Learned estimates of DFT results for materials that may not exist (not first-principles results)

ML-DFT-r2SCAN run on Ti2CoIrAs2 (space group Pm) finished: bulk modulus B = 180 GPa
ML-DFT-r2SCAN run on ZnCdGe2P4 (space group I-4) finished: static dielectric constant ε0 = 12.8
ML-DFT-r2SCAN run on LiP3(010) surface (space group Cc) finished: E_surf = 0.48 J m-2
ML-r2SCAN with HSE06 band edges run on HfGa3 on AlN(000-1) (remark: this method failed a lab check) finished: Schottky barrier height for electrons = 2.34 eV